Estimated by a model fitted to DFT

ruthenium dioxide (100) (P4$_2$/mnm)/potassium magnesium hydride (110) (Pm$\bar{3}$m) interface by surrogate r2SCAN+rVV10 (remark: this method failed a lab check: work of separation) -> work of separation W$_{sep}$ 2.2 J m⁻²
NbPd$_3$(001) (I4/mmm)/potassium bromate (11$\bar{2}$0) (R3m) interface by surrogate r2SCAN+rVV10 (remark: this method failed a lab check: work of separation) -> work of separation W$_{sep}$ 5.3 J m⁻²
Ni$_2$In$_3$(0001) (P$\bar{3}$m1)/V$_3$Ge(111) (Pm$\bar{3}$n) interface by surrogate r2SCAN+rVV10 -> work of separation W$_{sep}$ 2.9 J m⁻²
niobium-tin(100) (Pm$\bar{3}$n)/AuSn(0001) (P6$_3$/mmc) interface by surrogate r2SCAN+rVV10 -> work of separation W$_{sep}$ 3.1 J m⁻²
yttrium diboride (11$\bar{2}$0) (P6/mmm)/aluminum phosphide (110) (F$\bar{4}$3m) interface by surrogate r2SCAN+rVV10 (remark: this method failed a lab check: work of separation) -> work of separation W$_{sep}$ 2.3 J m⁻²
barium titanate (100) (Amm2)/Ba$_2$ZnN$_2$(001) (I4/mmm) interface by surrogate r2SCAN+rVV10 -> work of separation W$_{sep}$ 3.1 J m⁻²
lanthanum oxyselenide (01$\bar{1}$1) (P$\bar{3}$m1)/zinc monoantimonide (001) (Pbca) interface by surrogate r2SCAN+rVV10 -> work of separation W$_{sep}$ 0.5 J m⁻²
HoTl(110) (Pm$\bar{3}$m)/V$_3$B$_4$(001) (Immm) interface by surrogate r2SCAN+rVV10 -> work of separation W$_{sep}$ 3.3 J m⁻²
zinc tin phosphide (100) (I$\bar{4}$2d)/silver zinc tin sulfide (001) (I$\bar{4}$2m) interface by surrogate r2SCAN+rVV10 -> work of separation W$_{sep}$ 0.5 J m⁻²
Ti$_3$O(0001) (P$\bar{3}$1c)/Ti$_3$InN(111) (Pm$\bar{3}$m) interface by surrogate r2SCAN+rVV10 -> work of separation W$_{sep}$ 4.9 J m⁻²
Fm-3m KCl(100) on P63mc MgTe(10-10) by surrogate r2SCAN+rVV10 -> work of separation W$_{sep}$ 0.3 J m⁻²
LaRh(010) (Cmcm)/YGe(010) (Cmcm) interface by surrogate r2SCAN+rVV10 -> work of separation W$_{sep}$ 2 J m⁻²
gallium fluoride (0001) (R$\bar{3}$c)/CaCd$_2$Sb$_2$(0001) (P$\bar{3}$m1) interface by surrogate r2SCAN+rVV10 -> work of separation W$_{sep}$ 1.2 J m⁻²
Y$_2$BiO$_2$(101) (I4/mmm)/barium hexafluorotitanate (10$\bar{1}$0) (R$\bar{3}$m) interface by surrogate r2SCAN+rVV10 (remark: this method failed a lab check: work of separation) -> work of separation W$_{sep}$ 1.1 J m⁻²
AlInP$_2$(001) (P$\bar{4}$m2) [zincblende (100)]/iridium triphosphide (100) (Im$\bar{3}$) interface by surrogate r2SCAN+rVV10 -> work of separation W$_{sep}$ 1.4 J m⁻²
tantalum monoboride (111) (Cmcm)/CaGeN$_2$(100) (I$\bar{4}$2d) interface by surrogate r2SCAN+rVV10 (remark: this method failed a lab check: work of separation) -> work of separation W$_{sep}$ 3.6 J m⁻²